Neural-network predictions for real and hypothetical materials.

When P63/mmc MoSe2(0001) on R-3c InF3(11-20) is calculated with ML-r2SCAN+rVV10 with HSE06 band edges, the valence offset (film less substrate) is 5.52 eV.